Machine-learning estimates, not calculations

Within surrogate HSE06, a defect pair of La incorporated on the Zr sublattice and Re incorporated on the Hf sublattice in HfZrO4 (#7) (ordered alloy) is found to have a binding energy Eb (neutral defects, positive = bound) of 3.35 eV. Within estimated HSE06, Na on Hf's site next to Si on Hf's site in monoclinic HfO2 (P21/c) is found to have a binding energy Eb (Na_{Hf}[3-] + Si_{Hf}[0] ⇌ (Na_{Hf}–Si_{Hf})[3-], positive = bound) of 1.05 eV.